Machine-learning estimates for possibly hypothetical materials (not calculations)

Q: What does an ML model of a learned potential give for a-Si₃₀Se₇₀ (at.%)?
A: The ρ is 3.08 g cm⁻³.

Task: estimate the ML-DFT (LDA) result for the (101̄7) surface plane of MoMg₄ intermetallic (space group R3̄m, rhombohedral).
Answer: electron work function 3.90 eV

Q: What does ML-hybrid DFT (HSE06) give for Rb₆Mg₄Sb₂H₃Cl₅ (space group P6₃mc, hexagonal)?
A: The estimated bandgap is 2.85 eV.

Task: estimate the ML-BEEF-vdW, on RPBE's structures result for the (010) surface plane of magnesium nickel tungsten oxide Mg₂NiWO₆ (space group P2₁/c, monoclinic).
Answer: BEEF-vdW-computed energy of adsorption for CO -0.64 eV

Q: What does ML-DFT (r2SCAN) give for CuAu₃Ga intermetallic (space group P1̄, triclinic)?
A: The resistivity ρ at 300 K is 11.8 μΩ-cm.

Q: What does ML-r²SCAN+rVV10 give for Os(0001)/MgO(001) (remark: this method failed a lab check)?
A: The interfacial cleavage energy is 0.82 J/m².

Task: estimate the ML-r²SCAN with HSE06's shift result for amorphous Si56B36Y8 oxide (remark: a learned potential made the glass; this method failed a lab check).
Answer: estimated Tauc bandgap Eg 7.04 eV

Q: What does ML-r²SCAN+rVV10 give for La5Pd2Ge3As5O30 (space group P312)?
A: The formation energy from the elements is -2.16 eV atom⁻¹.

Q: What does ML-r²SCAN+rVV10 give for the (100) surface plane of calcium tin selenide CaSnSe₂ (space group I4₁/amd, tetragonal)?
A: The VBM depth below vacuum is 4.12 eV.

Q: What does ML-DFT (r2SCAN) give for the niobium vanadium nitride Nb₈V₃N₁₂ (space group P3̄1m, trigonal)?
A: The estimated bandgap is 0.00 eV.

Task: estimate the ML-r²SCAN+rVV10 result for amorphous Sn58As21Zn21 oxide (remark: a learned potential made the glass).
Answer: ρ 5.95 g cm⁻³

Q: What does ML-DFT (r2SCAN) give for Sc3MnPd2 (space group P4/mmm)?
A: The ωp is 4.50 eV.

Q: What does ML-RPBE give for the (11-21) surface of Ag2V3PoS6 (space group P-62m)?
A: The Ead of H using RPBE is -0.30 eV.

Task: estimate the ML-DFT (r2SCAN) result for the (10-11) surface of Ta2CrB6 (space group P6/mmm).
Answer: electron work function 4.49 eV

Task: estimate the ML-DFT (r2SCAN) result for Er and Y on each other's sites in Tb2ErYN4 (space group P2/m) (charge: 0).
Answer: formation energy of a close antisite pair -0.09 eV

Q: What does ML-r²SCAN+rVV10 with HSE06 band edges give for a film of HoHg(100) on SrBi₂Ta₂O₉(110) (remark: this method failed a lab check; 4f levels left out)?
A: The n-type Schottky barrier height is 0.17 eV.

Task: estimate the ML-DFT (r2SCAN) result for the samarium platinum arsenide SmPtAs (space group P6₃/mmc, hexagonal).
Answer: resistivity ρ at 300 K 51 μΩ-cm

Task: estimate the ML-r²SCAN+rVV10 with HSE06 band edges result for Ir(111)/Li₃PO₄(110).
Answer: n-type Schottky barrier height 5.14 eV

Q: What does ML-r²SCAN+rVV10 give for Cd7SnTe8 (space group P2221)?
A: The bulk modulus is 38.8 GPa.

Task: estimate the ML-r²SCAN+rVV10 on a learned potential's paths result for La migration by the vacancy mechanism in La2SbGe (space group P4/mmm) (path: the easiest).
Answer: migration energy barrier 1.38 eV

Task: estimate the ML-RPBE result for the (011) surface plane of cobalt indium gallium oxide CoIn₂GaO₆ (space group Amm2, orthorhombic).
Answer: Ead of H using RPBE -0.92 eV

Q: What does ML-DFT (r2SCAN) give for the francium magnesium cobalt hydride FrMgCoH₆ (space group P312, trigonal)?
A: The hole eff. mass is 31.7 m₀.

Q: What does ML-DFT (r2SCAN) give for the (116) surface plane of LaMg₄Al intermetallic (space group I4/mmm, tetragonal)?
A: The electron work function is 3.58 eV.

Task: estimate the ML-r²SCAN+rVV10 result for SrPtCl6 (space group R-3m).
Answer: estimated bandgap 1.68 eV

Task: estimate the ML-HSE06 + SOC result for the Sn₀.₀₃₁₂₅Si₀.₉₆₈₇₅–In₀.₀₆₂₅Al₀.₄₃₇₅Ga₀.₅As heterointerface on a (110) Ge substrate (remark: this method failed a lab check).
Answer: VBO (Si₀.₉₆₈₇₅Sn₀.₀₃₁₂₅ relative to In₀.₀₆₂₅Al₀.₄₃₇₅Ga₀.₅As) 0.21 eV

Task: estimate the ML-HSE06 + SOC result for the Al₀.₂₅In₀.₇₅As–GaAs heterointerface on a (001) InP substrate (remark: this method failed a lab check).
Answer: CBO (GaAs relative to In₀.₇₅Al₀.₂₅As) 0.04 eV

Task: estimate the ML-r²SCAN+rVV10 with HSE06 band edges result for NaHoS₂(101̄4) on top of Cu₃AsS₄(010) (remark: 4f levels left out).
Answer: VBO (NaHoS₂ relative to Cu₃AsS₄) -0.80 eV

Q: What does ML-DFT (r2SCAN) give for YGe (space group Cmcm)?
A: The resistivity ρ at 300 K is 27.2 μΩ-cm.

Task: estimate the ML-r²SCAN and r²SCAN+rVV10 result for the rubidium silver gold sulfide Rb₄Ag₃Au₃S₅ (space group P6̄2c, hexagonal).
Answer: static relative permittivity 7.2

Task: estimate the ML model of the study of a defect (r²SCAN, against HSE06's band edges) result for Ni(Sc) in scandium nitride ScN (space group F4̄3m, cubic) (remark: further charges may be stable).
Answer: defect formation energy for a midgap Fermi level, minimized over the allowed atomic chemical potentials 2.94 eV

Task: estimate the ML-DFT (r2SCAN) result for a dilute Si solute in Co (space group Fm-3m).
Answer: impurity solution energy relative to its pure element -1.11 eV

Task: estimate the ML-r²SCAN with HSE06 band edges result for HfIr3 on ZnO(000-1) (remark: this method failed a lab check).
Answer: n-type Schottky barrier height 0.16 eV